Estimates, from a fitted model

For each compound: ML-estimated highest phonon frequency [cm⁻¹]; ML-estimated volume per atom [Å^3]
MnYBaH₁₂ | 1910, 10.2
Gd2Zr2TiNiO10 | 771, 12.0
Bi₂Cs₃O₉ (No. 167) | 793, 21
K₂CuMo₂O₈ | 964, 16.4
Zn₂Na₄Rb₂Ge₆O₁₇ | 899, 14.8
Sr(HO)2 | 3942, 12.0
CuPdTe₂ | 188, 22
Tb₆H₂SeS₉ | 915, 20
Ag₄BO₄Br | 1063, 15.1
CaIr0.62Pt0.38O3 | 682, 11.4
Mg₂NaO₂ | 494, 11.3
V₆Cl₄O₂ (No. 14) | 521, 16.3
MnK₃BH₁₃ | 2318, 12.3
Dy₂CBr₂ (No. 164) | 465, 24
GaLa₂N₃ | 650, 15.6
Sr₀.₆Ba₀.₄RuTeO₆ (No. 149) | 771, 14.2
SnFeLa₂O₆ | 660, 13.1
Mn₂TeO₆ | 782, 10.9
AgIrN₂ | 746, 12.1
TmV2Ag3O8 (P-3m1) | 885, 13.5
ordered In₀.₂₅Al₀.₇₅BO₃ | 1355, 8.8
ZnNaCl₃ (No. 221) | 294, 23
Ba₀.₂Ca₀.₈AgP | 272, 21
CoTe₁.₄₁₆S₀.₃₅₄ | 320, 19.6